Estimated by a model fitted to DFT

Pt(100) deposited on TaAs(101) / ML-predicted r2SCAN+rVV10 / ideal work of separation (W_sep) 4.52 J m-2
Pm-3m YZn(110) on P63/mmc Ti3Al(10-10) / ML-predicted r2SCAN+rVV10 / ideal work of separation (W_sep) 2.95 J m-2
BiOI(001) deposited on Cs₂S₃(110) / ML-predicted r2SCAN+rVV10 / ideal work of separation (W_sep) 0.21 J m-2
Cmcm YGe3(010) on I41/amd YSi2(101) / ML-predicted r2SCAN+rVV10 / ideal work of separation (W_sep) 2.17 J m-2
R-3m Bi(0001) on Pm-3m FeNi3(111) / ML-predicted r2SCAN+rVV10 / ideal work of separation (W_sep) 1.43 J m-2
ThN(100) deposited on Cr₂O₃(0001) / ML-predicted r2SCAN+rVV10 (remark: this method failed a lab check: work of separation) / ideal work of separation (W_sep) 3.61 J m-2
CuAu₃(111) deposited on Ni₃S₂(101̄1) / ML-predicted r2SCAN+rVV10 / ideal work of separation (W_sep) 1.41 J m-2
BaMg₂P₂(0001) deposited on InF₃(011̄2) / ML-predicted r2SCAN+rVV10 / ideal work of separation (W_sep) 1.26 J m-2
CuAu₃(111) deposited on MoN(112̄0) / ML-predicted r2SCAN+rVV10 / ideal work of separation (W_sep) 2.61 J m-2
TiSi₂(111) [Fddd] deposited on CuAu(001) / ML-predicted r2SCAN+rVV10 / ideal work of separation (W_sep) 3.09 J m-2
CuBSe₂(110) deposited on tetragonal BaTiO₃(100) / ML-predicted r2SCAN+rVV10 / ideal work of separation (W_sep) 0.46 J m-2
Co₂Si(100) deposited on CsCuO(100) / ML-predicted r2SCAN+rVV10 (remark: this method failed a lab check: work of separation) / ideal work of separation (W_sep) 1.2 J m-2
Ni₃C(011̄2) deposited on TmIn₃(110) / ML-predicted r2SCAN+rVV10 / ideal work of separation (W_sep) 3.45 J m-2
P63/mmc Ti(0001) on I-42d SiO2(101) / ML-predicted r2SCAN+rVV10 (remark: this method failed a lab check: work of separation) / ideal work of separation (W_sep) 3.22 J m-2
P4/nmm HfSiS(001) on P4/nmm Ta2Se(001) / ML-predicted r2SCAN+rVV10 / ideal work of separation (W_sep) 0.59 J m-2
I41/amd YSi2(001) on Pmmn Cu3Sn(100) / ML-predicted r2SCAN+rVV10 / ideal work of separation (W_sep) 2.05 J m-2
Pd₂₀Te₇(011̄2) deposited on cubic PbTiO₃(100) / ML-predicted r2SCAN+rVV10 (remark: this method failed a lab check: work of separation) / ideal work of separation (W_sep) 0.92 J m-2
ZrPtGe(100) deposited on Pd₇Se₂(001) / ML-predicted r2SCAN+rVV10 / ideal work of separation (W_sep) 4.18 J m-2
ZrTe₂(0001) deposited on FeNi(001) / ML-predicted r2SCAN+rVV10 / ideal work of separation (W_sep) 1.08 J m-2
LaZn(100) deposited on SrTe(100) / ML-predicted r2SCAN+rVV10 (remark: this method failed a lab check: work of separation) / ideal work of separation (W_sep) 0.73 J m-2
Na(100) deposited on CdSnAs₂(110) / ML-predicted r2SCAN+rVV10 (remark: this method failed a lab check: work of separation) / ideal work of separation (W_sep) 1.25 J m-2
NbC(100) deposited on PrScO₃(100) / ML-predicted r2SCAN+rVV10 (remark: this method failed a lab check: work of separation) / ideal work of separation (W_sep) 1.56 J m-2
ZrRu(110) deposited on InGaAs₂(112) [zincblende (110)] / ML-predicted r2SCAN+rVV10 (remark: this method failed a lab check: work of separation) / ideal work of separation (W_sep) 2.59 J m-2
Cr(110) on LiF(110) (rock salt structure) / ML-predicted r2SCAN+rVV10 (remark: this method failed a lab check: a work of adhesion's change between two substrates) / separation work 0.93 J m-2
Pt(110) deposited on TaB(111) / ML-predicted r2SCAN+rVV10 / ideal work of separation (W_sep) 4.99 J m-2
CaS(100) deposited on ZnO(101̄0) / ML-predicted r2SCAN+rVV10 / ideal work of separation (W_sep) 0.94 J m-2
SmRh(110) deposited on Zr₃O(0001) / ML-predicted r2SCAN+rVV10 / ideal work of separation (W_sep) 3.32 J m-2
NiAs(101̄0) deposited on Fe(100) / ML-predicted r2SCAN+rVV10 / ideal work of separation (W_sep) 2.83 J m-2
β-Co(110) deposited on CdTe(110) / ML-predicted r2SCAN+rVV10 (remark: this method failed a lab check: work of separation) / ideal work of separation (W_sep) 1.48 J m-2
Ni₃P(101) deposited on In(101) / ML-predicted r2SCAN+rVV10 / ideal work of separation (W_sep) 2.31 J m-2
Be(101̄1) deposited on BaGeF₆(112̄0) / ML-predicted r2SCAN+rVV10 (remark: this method failed a lab check: work of separation) / ideal work of separation (W_sep) 0.71 J m-2
RbDyO₂(0001) deposited on ZnRh₂O₄(111) / ML-predicted r2SCAN+rVV10 / ideal work of separation (W_sep) 1.31 J m-2